Estimated by a model fitted to DFT

a film of tetragonal TiAl<sub>3</sub>(001) on tetragonal CuAlSe<sub>2</sub>(110) was studied in ML-predicted r²SCAN+rVV10 (remark: this method failed a lab check: work of separation), where its ideal work of separation equals 1.63 J/m^2.
Within ML-predicted r²SCAN+rVV10, P-6m2 NbN(10-10) on I4/mmm Sm2O2Te(101) (remark: this method failed a lab check: work of separation) is found to have an ideal work of separation of 0.95 J/m^2.
a film of cubic TaN(100) on cubic Ca<sub>3</sub>SnO(100) was studied in ML-predicted r²SCAN+rVV10 (remark: this method failed a lab check: work of separation), where its ideal work of separation equals 0.87 J/m^2.
a film of hexagonal Re(0001) on monoclinic Hf<sub>2</sub>Te(001) was studied in ML-predicted r²SCAN+rVV10, where its ideal work of separation equals 2.44 J/m^2.
I4/mmm Gd2BiO2(001) on C2/m CoGe(100) was studied in ML-predicted r²SCAN+rVV10, where its ideal work of separation equals 2.62 J/m^2.
Within ML-predicted r²SCAN+rVV10, a film of orthorhombic HfGe<sub>2</sub>(021) on orthorhombic Nb<sub>3</sub>B<sub>4</sub>(001) is found to have an ideal work of separation of 3.56 J/m^2.
Within ML-predicted r²SCAN+rVV10, a film of hexagonal LaCu<sub>2</sub>(10-11) on tetragonal BaO<sub>2</sub>(110) (remark: this method failed a lab check: work of separation) is found to have an ideal work of separation of 0.83 J/m^2.
Within ML-predicted r²SCAN+rVV10, a film of monoclinic Ga<sub>4</sub>GeO<sub>8</sub>(20-1) on hexagonal MoSe<sub>2</sub>(0001) is found to have an ideal work of separation of 0.32 J/m^2.
Within ML-predicted r²SCAN+rVV10, a film of tetragonal TiAl<sub>3</sub>(112) on hexagonal Ti<sub>2</sub>InN(0001) is found to have an ideal work of separation of 4.01 J/m^2.
Within ML-predicted r²SCAN+rVV10, a film of orthorhombic CrB<sub>4</sub>(101) on orthorhombic SiS<sub>2</sub>(110) (remark: this method failed a lab check: work of separation) is found to have an ideal work of separation of 0.42 J/m^2.
a film of cubic Co(111) on cubic YIr<sub>2</sub>(110) was studied in ML-predicted r²SCAN+rVV10, where its ideal work of separation equals 3.67 J/m^2.
Within ML-predicted r²SCAN+rVV10, a film of cubic Ta(110) on cubic ErMg(100) is found to have an ideal work of separation of 2.95 J/m^2.